Surrogate-model predictions

[estimated HSE] zinc-blende SiGe, oxygen-bismuth pair (O_i–Bi_Ge), ordered arrangement of the alloy atoms: association energy (positive if bound) for neutral defects = 0.03 eV
[ML-estimated HSE] m-HfO2, lanthanum-fluorine pair (La_Hf–F_O): association energy (positive if bound) for F_O• + La_Hf• → (F_O–La_Hf)•• = 0.18 eV
[estimated HSE] 3C-SiC, complex formed by a vacant carbon site and vanadium incorporated on the carbon sublattice: association energy (positive if bound) for vanadium_C• + Va_C× → (vanadium_C–Va_C)• = 1.75 eV
[estimated HSE] monoclinic Ga2O3, beryllium-oxygen pair (Be_i–O_Ga): association energy (positive if bound) for O_Ga′ + Be_i•• → (O_Ga–Be_i)• = 2.92 eV
[ML-predicted r²SCAN] zinc-blende GaAs, arsenic-vacancy-assisted migration of arsenic-site silicon, charge state 0: migration barrier = 2.5 eV
[ML-estimated HSE] wurtzite GaN (space group P63mc, #186), oxygen-molybdenum pair (O_i–Mo_Ga): association energy (positive if bound) for Fermi level in the middle of the gap = 1.04 eV
[estimated HSE] ZrHfO4 (space group Pc, #7), silicon-nitrogen pair (Si_Zr–N_O), ordered arrangement of the alloy atoms: association energy (positive if bound) for N_O••• + Si_Zr× → (N_O–Si_Zr)••• = 2.14 eV
[ML-predicted HSE] ZnTe (space group F-43m), Mo migration by the interstitial mechanism, zinc-blende, charge +1: migration barrier = 1.1 eV
[ML-r²SCAN] diamond-cubic C, interstitial scandium diffusion, charge state +3: migration barrier = 2.46 eV
[ML-estimated HSE] h-BN (space group P63/mmc), C on B's site next to Si on B's site (remark: shallow levels aren't counted): trap level Et − Ev (+2/+1) = 2.24 eV
[surrogate HSE] c-Si, silicon-sodium pair (Si_i–Na_i) (remark: shallow levels aren't counted): trap depth Ec − Et (0/-1) = 0.21 eV
[ML-HSE] zincite (ZnO), rhenium-fluorine pair (Re_Zn–F_O) (remark: shallow levels aren't counted): trap level Et − Ev (+4/+3) = 0.65 eV
[surrogate HSE] diamond-cubic Ge, germanium-vacancy-assisted migration of germanium-site gallium, charge state 0: migration barrier = 1.26 eV
[estimated HSE] theta-Al2O3, manganese-boron pair (Mn_i–B_Al) (remark: shallow levels aren't counted): trap level Et − Ev (0/-1) = 6.21 eV
[estimated r²SCAN] GaP (space group F-43m), Si migration by the vacancy mechanism, zinc-blende, on Ga's site, paired with a vacancy of Ga, charge -2: migration barrier = 2.55 eV
[ML-predicted HSE] beta-Si3N4, hydrogen-calcium pair (H_i–Ca_Si): association energy (positive if bound) for Ca_Si′ + H_i• → (Ca_Si–H_i)× = 1.81 eV
[estimated HSE] anatase TiO2 (space group I41/amd), Mn on Ti's site next to N on O's site (remark: shallow levels aren't counted): trap depth Ec − Et (+7/+6) = 2.45 eV
[estimated HSE] monoclinic ZrO2, chlorine-manganese pair (Cl_i–Mn_Zr): association energy (positive if bound) for Fermi level in the middle of the gap = 0.91 eV
[surrogate r²SCAN] orthorhombic Si2N2O, nitrogen-vacancy-assisted migration of nitrogen-site carbon, charge state -2: migration barrier = 4.54 eV
[estimated r²SCAN] ZnSe (space group F-43m), Ni migration by the interstitial mechanism, zinc-blende, charge +2: migration barrier = 0.53 eV
[surrogate HSE] alpha-quartz SiO2 (space group P3221, #154), nitrogen-copper pair (N_i–Cu_i): association energy (positive if bound) for Cu_i• + N_i× → (Cu_i–N_i)• = 1.2 eV
[ML-estimated HSE] rutile GeO2, iron-magnesium pair (Fe_i–Mg_Ge) (remark: shallow levels aren't counted): trap depth Ec − Et (0/-1) = 0.7 eV